Estimated by a model fitted to DFT

ML-r2SCAN+rVV10 predicts that Fd-3m Si(110) on Pbca ZnSb(100) has a work of separation of 1.5 J/m².
ML-r2SCAN+rVV10 predicts that orthorhombic YF$_{3}$ (010) covered by cubic YSb (100) (remark: this method failed a lab check: work of separation) has a work of separation of 0.59 J/m².
ML-r2SCAN+rVV10 predicts that Cmcm TiSi2(010) on Fm-3m AcH2(111) has a work of separation of 2.06 J/m².
ML-r2SCAN+rVV10 gives Pbcn W2C(010) on P63/mmc LiO(0001) (remark: this method failed a lab check: work of separation) a work of separation of 3.78 J/m².
ML-r2SCAN+rVV10 predicts that AgMg (110) on a N-terminated TaN (10$\bar{1}$2) (tungsten carbide type) substrate (remark: this method has passed no lab check, and failed one on pairs that react) has a work of separation of 2.15 J/m².
ML-r2SCAN+rVV10 predicts that B1 KF (100) covered by cubic AuZn (110) (remark: this method failed a lab check: work of separation) has a work of separation of 0.39 J/m².
ML-r2SCAN+rVV10 predicts that hexagonal BN (0001) covered by tetragonal ThOTe (001) has a work of separation of 0.29 J/m².
ML-r2SCAN+rVV10 gives tetragonal FePt (001) covered by CsCl-type TiTc (100) a work of separation of 4.98 J/m².
ML-r2SCAN+rVV10 predicts that face-centered cubic Pt (111) covered by hexagonal TaSi$_{2}$ (10$\bar{1}$0) has a work of separation of 4.68 J/m².
ML-r2SCAN+rVV10 predicts that a film of K2PtCl4(201) on InPO4(010) has a work of separation of 0.85 J/m².
ML-r2SCAN+rVV10 gives hexagonal Mg (10$\bar{1}$1) covered by tetragonal TiAl (101) a work of separation of 2.09 J/m².
ML-r2SCAN+rVV10 gives rhombohedral NiS (11$\bar{2}$0) covered by cubic YPt$_{3}$ (110) a work of separation of 2.33 J/m².
ML-r2SCAN+rVV10 predicts that orthorhombic NaAlF$_{4}$ (010) covered by polar orthorhombic ZrO$_{2}$ (110) has a work of separation of 1.3 J/m².
ML-r2SCAN+rVV10 gives Immm Nb3B4(001) on Pm-3m TmAu(100) a work of separation of 3.39 J/m².
ML-r2SCAN+rVV10 gives Pt(001) on C-ended WC(0001) (tungsten carbide structure) (remark: this method has passed no lab check, and failed one on pairs that react) a work of separation of 4.93 J/m².
ML-r2SCAN+rVV10 gives hexagonal AlN (10$\bar{1}$0) covered by cubic NaBr (100) a work of separation of 0.73 J/m².
ML-r2SCAN+rVV10 predicts that Fm-3m ThSe(100) on P42/nmc ZrO2(001) (remark: this method failed a lab check: work of separation) has a work of separation of 1.06 J/m².
ML-r2SCAN+rVV10 gives P-6m2 MoP(0001) on Ibam SiSe2(110) (remark: this method failed a lab check: work of separation) a work of separation of 1.97 J/m².
ML-r2SCAN+rVV10 gives CrB-type TaB (010) covered by hexagonal Ru (0001) a work of separation of 6.04 J/m².
ML-r2SCAN+rVV10 predicts that α-V$_{3}$S (110) covered by tetragonal Nb$_{4}$N$_{5}$ (001) has a work of separation of 2.41 J/m².
ML-r2SCAN+rVV10 gives orthorhombic CaSnO$_{3}$ (001) covered by tetragonal Pt$_{2}$Si (100) (remark: this method failed a lab check: work of separation) a work of separation of 1.81 J/m².
ML-r2SCAN+rVV10 gives monoclinic Hf$_{2}$Te (001) covered by trigonal SiTe$_{2}$ (0001) a work of separation of 1.04 J/m².
ML-r2SCAN+rVV10 predicts that tetragonal CoPt (001) covered by β-Co (111) has a work of separation of 4.79 J/m².
ML-r2SCAN+rVV10 predicts that CrSi2-type NbGe$_{2}$ (0001) covered by TiSi$_{2}$ (001) (Fddd) has a work of separation of 4.33 J/m².